1. Na2TlCaCl5 [P4/mmm]: ML-r2SCAN+rVV10 shifted to the HSE06 gap Vd 30.9
2. C12H14MnF3O2 [P-1, No. 2]: ML-r2SCAN+rVV10 shifted to the HSE06 gap Vd 38.7